Estimated by a model fitted to DFT

estimated r²SCAN+rVV10 run on Fm-3m LiF(100) on I4/mmm K2HgO2(110) finished: work of separation = 0.31 J/m²
estimated r²SCAN+rVV10 run on film of cubic LaPb3(110) on rhombohedral NiS(02-21) finished: work of separation = 1.87 J/m²